Estimates, from a fitted model

# ML-estimated thermal conductivity [W/(m K)]
ZrTeH2O6 4.03
AgVSe$_{2}$ 0.77
Ba₄ErB₃O₁₀ 1.57
Mg4Sb2SiAs2 2.57
Ti$_{2}$H$_{15}$N$_{3}$O$_{7}$ 1.96
HgAsSe3 0.67
neodymium pyrogermanate 2.21
Ca$_{5}$Ga$_{2}$Sb$_{6}$ 1.38
Ga$_{2}$SiO$_{5}$ 6.5
KLiMoH$_{4}$O$_{6}$ 1.35
ZrFe$_{4}$Sb$_{2}$ 5.4
Mn$_{3}$Sn$_{0.1}$Si$_{1.9}$Te$_{6}$ (P$\bar{3}$1c, trigonal) 1.48
Zn$_{3}$Cu$_{2}$P$_{10}$ (F$\bar{4}$3m, cubic) 3.95
Tl$_{3}$NbS$_{4}$ 0.447
K$_{2}$BeI$_{4}$ 0.63
Se$_{3}$PtBa 1.02
Hg$_{0.78}$Cd$_{0.22}$Se 0.92
NdTaSe$_{4}$ 1.00
Ba$_{8}$InSi$_{2}$P$_{9}$ 1.04
zirconium monogermanide (P6$_{3}$mc, hexagonal) 17.5
PtRuSb 11.1
B$_{2}$Sn$_{3}$Pb$_{3}$O$_{9}$ 1.70
GdRhO3 4.78
Hg$_{0.25}$Cd$_{0.75}$S 2.50
IrTi6O3 6.4
Re$_{3}$S$_{4}$Br 2.18
Rb2AgBiBr6 0.366
Dy$_{2}$SrAl$_{2}$Se$_{7}$ (I4/mmm, tetragonal) 0.72
CdBiSeCl$_{2}$ 0.59
NaSm0.62Lu0.38F4 2.91
CsAlHg₂Se₄ 0.356
CdInGaO$_{4}$ 9.8